Estimates, from a fitted model

For each compound: ML-estimated volume per atom [Å³ per atom]; ML-estimated thermal conductivity k [W/(m K)]; ML-estimated formation enthalpy [eV/at.]; ML-estimated Young's modulus [GPa]; ML-estimated Debye temperature θ_D [K]
CeW2Si2C: 15.8 13.4 -0.47 260 360
Si3Au5: 16.6 30.3 -0.04 100 200
Rb2CuH12Mo2O14: 11.6 1.38 -1.4 32 290
Rb2Be2Zn2Si3O11: 13.1 2.51 -2.8 110 460
AsNiO: 12.3 20.5 -0.8 180 400
Ni0.85Zn0.15HF: 8.9 5.4 -1.2 77 400
Ca3Co2Ge3S12: 22 1.59 -1.1 58 300
BiClOF8: 14.8 0.63 -1.4 19 170